These calculated values have been blurred a little, so none is exact

compound	symmetry	system	method	remark	result
rutile SnO2	P42/mnm	N on O's site next to N on O's site	approximate HSE06	-	transition level above valence band (-1/-2) 3.1 eV
crystalline InGaZnO4, with Ga and Zn ordered in rows	-	vacancy of Ga next to interstitial H	approximate HSE06	v_Ga can rearrange into a lower defect	binding energy of the complex formed via v_Ga(-3) + H_i(+1) → v_Ga–H_i(-2) 2.48 eV
alpha-SnO	P4/nmm	substitutional nitrogen on the oxygen sublattice beside indium replacing a tin atom	approximate HSE06	-	charge-conserving binding energy for In_Sn(-1) + N_O(-1) + h⁺ → In_Sn–N_O(-1) -0.01 eV
monoclinic HfO2	-	1NN complex of C occupying one O site with the C-on-O substitution	approximate HSE06	C_O–C_O(+8) may not be converged; the host may rearrange around C_O–C_O(+8); a level of C_O–C_O may be missing	binding energy (attraction positive) for C_O(+4) + C_O(+4) → C_O–C_O(+8) -2.49 eV
GaAs	F-43m	substitutional Se on the As sublattice diffusing with a As vacancy [-2], zinc-blende	approximate r2SCAN	-	migration barrier (in all three dimensions) 2.86 eV
anatase TiO2	I41/amd	N_O-N_O complex	approximate HSE06	a level of N_O–N_O may be missing	fixed-charge binding energy for N_O(-1) + N_O(+5) → N_O–N_O(+4) 4.38 eV
antiferrodistortive SrTiO3	-	fluorine replacing an oxygen atom next to a V_Ti vacancy	approximate HSE06	sensitive to the host's soft mode; the perfect host can distort, which the reference lacks; the host may rearrange around F_O–v_Ti(0); F_O–v_Ti can rearrange into a lower defect; the host may rearrange around v_Ti(0); v_Ti can rearrange into a lower defect	binding energy (positive if they attract) (between neutral defects) 2.96 eV
hexagonal La2O3	-	first-neighbour pair formed by a single Hf atom replacing La and the Y_La substitutional defect	approximate HSE06	-	transition level below conduction band (+1/0) 1 eV
2H-MoS2	P63/mmc	V_Mo-V_S complex	approximate HSE06	v_Mo–v_S(-3) may not be converged; v_Mo(-3) may not be converged	binding energy evaluated at the conduction band's bottom 1.48 eV
β-Ga2O3	-	complex of substitutional Li on the Ga sublattice and Li in place of one Ga atom	approximate HSE06	the host may rearrange around Li_Ga–Li_Ga(+1)	ε(+1/0) referenced to the valence band edge 1.33 eV
bcc W	-	vacancy-mediated Ga_W (V_W partner)	approximate r2SCAN	-	migration barrier (in all three dimensions) 2.14 eV
alpha-Al2O3	-	first-neighbour pair formed by N on the O sublattice and one F atom in place of a host O atom	approximate HSE06	-	defect-pair binding energy for F_O(-1) + N_O(-1) → F_O–N_O(-2) 0.01 eV
4H-SiC	-	B on C's site next to interstitial H	approximate HSE06	-	energy gain upon B_C(-1) + H_i(+1) → B_C–H_i(0) 1.67 eV
LaAlO3	R-3c	interstitial Zr atoms carrying total charge +4, rhombohedral	approximate HSE06	In r2SCAN a form with the displaced host atom further from the guest, or the host further rearranged, lies up to 0.5 eV below the lowest compact form	activation energy for migration (in all three dimensions) 3.31 eV
alpha-quartz SiO2	P3221	Ge on the Si site paired with P replacing a Si atom	approximate HSE06	the host may rearrange around Ge_Si–P_Si(-1)	transition level above valence band (+1/-1) 5.87 eV
BAs	-	+1 state of Al atom at an interstitial site, zinc-blende	approximate r2SCAN	In r2SCAN a form with the displaced host atom further from the guest, or the host further rearranged, lies up to 0.7 eV below the lowest compact form	migration barrier (in all three dimensions) 0.82 eV